Learned estimates of DFT results for possibly hypothetical materials (not first-principles results).

Formula & Symmetry & Case & Theory & Remark & Result \\
\hline
ZnCdSe (6.25% Zn)/Hg0.5625Zn0.4375S0.8125Te0.1875 heterostructure, coherently strained to (001)-oriented ZnS0.3125Te0.6875 & - & - & ML-HSE06 + spin-orbit coupling & this method failed a lab check & conduction band offset E_c(Hg0.5625Zn0.4375S0.8125Te0.1875) − E_c(Zn0.0625Cd0.9375Se) -0.29 eV \\
GaGe2O48Si21 (1-10) surface & C2 & - & ML-r2SCAN meta-GGA & - & surface energy 1.37 J/m^2 \\
Hf4Se (110) surface & I-42d & - & ML-r2SCAN meta-GGA & - & surface energy 1.52 J/m^2 \\
cubic Rb2Se(111)/rhombohedral La4Ti3O12(0001) & - & - & ML-r2SCAN+rVV10 with HSE06 band edges & - & valence band offset E_v(Rb2Se) − E_v(La4Ti3O12) 1.65 eV \\
Ge2S5Sc2 & P-3m1 & S vacancy & ML-DD-RSH-CAM & further charges may be stable & (+1/0) level relative to the valence band maximum 0.99 eV \\
amorphous Ti0.64Si0.36 & - & - & ML-r2SCAN with HSE06's shift & a learned potential made the glass; this method failed a lab check & estimated optical band gap (Tauc) 3.05 eV \\
Ba3ZrO5 & P4/ncc & at 300 K & ML-r2SCAN meta-GGA & - & κ_lat without phonon-isotope scattering 1.18 W/m-K \\
AlSb/InP0.3125Sb0.6875 on AlSb(001) & - & - & ML-HSE06 + spin-orbit coupling & this method failed a lab check & valence band offset E_v(AlSb) − E_v(InP0.3125Sb0.6875) -0.39 eV \\